# ML estimates for known or invented materials (not first-principles results)

Li₂Ca₂Pb₇(P₄O₁₃)₂(P₂O₇)₂ [Cc]; ML-r²SCAN shifted to the HSE06 gap; Abbe number 42
YRbF4 [P4/mmm]; ML-r²SCAN shifted to the HSE06 gap; Abbe number 104
CaMn₃O₇ [R3̄]; ML-r²SCAN+U shifted to the HSE06 gap; Abbe number 15
C8H12As8O5 [P-1]; ML-r²SCAN+rVV10 shifted to the HSE06 gap; Abbe number 16
Al₄AgRuO₈ [Fd3̄m]; ML-r²SCAN shifted to the HSE06 gap; Abbe number 16
K₅In₃F₁₄ [P4/mnc]; ML-r²SCAN shifted to the HSE06 gap; Abbe number 84
BaCeV₂O₈ [P3̄m1]; ML-r²SCAN shifted to the HSE06 gap; Abbe number 20
Ag₂Tl₃F₅ [C2/m]; ML-r²SCAN shifted to the HSE06 gap; Abbe number 13
NaBa3SbO6 [R-3c]; ML-r²SCAN shifted to the HSE06 gap; Abbe number 40
C₁₄H₁₈Br₂N₂Zn [P1̄]; ML-r²SCAN+rVV10 shifted to the HSE06 gap; Abbe number 20
Li₂CaTiF₈ [R3]; ML-r²SCAN shifted to the HSE06 gap; Abbe number 56
NaNp₂VNiCl₁₄ [R3]; ML-r²SCAN+U+rVV10 shifted to the HSE06 gap; Abbe number 13
Ag₆BaF₈ [Fm3̄m]; ML-r²SCAN+U shifted to the HSE06 gap; Abbe number 25
Ba₃TeO₆ [P2₁/c]; ML-r²SCAN shifted to the HSE06 gap; Abbe number 44
VGaMoO7 [P21/c]; ML-r²SCAN shifted to the HSE06 gap; Abbe number 19
Sr2EuPaO6 [P3m1]; ML-r²SCAN shifted to the HSE06 gap; Abbe number 39
C₆H₄Br₂O₂ [P2₁/c]; ML-r²SCAN+rVV10 shifted to the HSE06 gap; Abbe number 20
K₃PrV₂O₈ [P1̄]; ML-r²SCAN shifted to the HSE06 gap; Abbe number 31
CaCu₃Al₂Ta₂O₁₂ [Pn3̄]; ML-r²SCAN shifted to the HSE06 gap; Abbe number 29
Na₆SnPIO₇ [P2₁2₁2]; ML-r²SCAN shifted to the HSE06 gap; Abbe number 30
Na₃PuO₄ [Cmmm]; ML-r²SCAN shifted to the HSE06 gap; Abbe number 24
Ge₁₂H₁₄Cl₂As₂Pd [P1̄]; ML-r²SCAN+rVV10 shifted to the HSE06 gap; Abbe number 7
C₁₀H₈N₂O₆V₂Ca [P1̄]; ML-r²SCAN+rVV10 shifted to the HSE06 gap; Abbe number 15
MgSbO₂I [P1̄]; ML-r²SCAN shifted to the HSE06 gap; Abbe number 17